Approximate values from a learned model for possibly hypothetical materials:

Sm₂MgS₄ (space group Fd3̄m)
functional: ML-r2SCAN
electronic polarisability: 25.2 Å³ per formula unit

SmYO3 (space group Pnma)
functional: ML-r2SCAN
electronic polarisability: 9.0 Å³ per formula unit

WSbO2F2 (space group C2/c)
functional: ML-HSE06
electronic polarisability: 11.8 Å³ per formula unit

magnesium titanate (space group Pm3̄m)
functional: ML-HSE06
electronic polarisability: 7.0 Å³ per formula unit

KCd₂Br₅ (space group I4₁22)
functional: ML-r²SCAN and r²SCAN+rVV10
electronic polarisability: 26.7 Å³ per formula unit

CaAs₂O₃(PO₄)₂ (space group C2/c)
functional: ML-r2SCAN
electronic polarisability: 18.7 Å³ per formula unit

Sr₁₄Ca₃Mg₃O₂₀ (space group C2/m)
functional: ML-HSE06
electronic polarisability: 58.2 Å³ per formula unit

Cu₅OS₄ (space group I4̄m2)
functional: ML-HSE06
electronic polarisability: 25.7 Å³ per formula unit

ZrTa(PO4)3 (space group R3c)
functional: ML-HSE06
electronic polarisability: 22.9 Å³ per formula unit

Na₂USnSe₄ (space group P2/m)
functional: ML-r²SCAN and r²SCAN+rVV10
electronic polarisability: 33.1 Å³ per formula unit

K₇PaTl₈O₁₈ (space group P2₁)
functional: ML-HSE06
electronic polarisability: 60.0 Å³ per formula unit

Co₂CO₄ (space group Imma)
functional: ML-HSE06
electronic polarisability: 7.7 Å³ per formula unit

alpha-praseodymium metaborate
functional: ML-r2SCAN
electronic polarisability: 10.4 Å³ per formula unit

Bi(TeO4)F (space group C2/c)
functional: ML-HSE06
electronic polarisability: 12.4 Å³ per formula unit

Pr(NaF)(BF₄)₂F (space group P2₁/m)
functional: ML-r2SCAN
electronic polarisability: 10.5 Å³ per formula unit

FrRb₂Ag₂H₉Au (space group P2₁)
functional: ML-HSE06
electronic polarisability: 31.9 Å³ per formula unit